Ba3Sr5Ca2O12 (Cmmm, no. 65) by ML-r2SCAN meta-GGA → m_h* 2.7 mₑ
AuCu3/CdS(10-10) interface by ML-r2SCAN with HSE06 band edges (remark: this method failed a lab check) → Schottky barrier Φ_n 0.4 eV
MgPb3Se4 (P6_3/mmc, no. 194) by ML-r2SCAN+rVV10 → elastic shear modulus 27 GPa
KBa2Na10ScBr18 (P-1) by ML-r2SCAN+rVV10 → predicted bandgap 3.9 eV